Surrogate-model predictions

## monoclinic HfO₂, N interstitial migration, triply positive
surrogate r2SCAN results
migration barrier: 1.94 eV